Values estimated by a neural network for materials that may not exist (not simulated directly):

Formula & Symmetry & Functional & Remark & Result \\
\hline
a-FeZrY (atomic ratio Fe:Zr:Y = 63:26:11) & - & ML-r²SCAN & a learned potential made the glass & density 6.78 g/cm^3 \\
InAs/In0.1875Al0.75Ga0.0625As0.5Sb0.5 on In0.375Ga0.625As(001) & - & ML-HSE06 + spin-orbit coupling & this method failed a lab check & CBM of In0.1875Al0.75Ga0.0625As0.5Sb0.5 relative to InAs 1.06 eV \\
Ag3Sn on 3C-SiC(110) & - & ML-r²SCAN & - & interface energy 2.28 J m⁻² \\
Nb3Te4 deposited on H-terminated diamond(001) & - & ML-r2SCAN with HSE06 band edges & this method failed a lab check & electron Schottky barrier 4.87 eV \\
PbGe7O16 & No. 1 & ML-r²SCAN & - & predicted band gap 2.82 eV \\
Tl3Er2CrS6(10-1) surface & No. 12 & ML-r²SCAN & 4f levels left out & ionisation energy 4.74 eV \\
melt-quenched amorphous W–B–O–N (24.7 at.% W, 5.1 at.% B, 47 at.% O and 23.2 at.% N) & - & ML-r2SCAN with HSE06's shift & a learned potential made the glass; this method failed a lab check & predicted Tauc band gap 3.19 eV \\
melt-quenched amorphous La18.6Lu15.7Ca7O58.6 & - & ML-r2SCAN with HSE06's shift & a learned potential made the glass; this method failed a lab check & predicted Tauc band gap 4.90 eV \\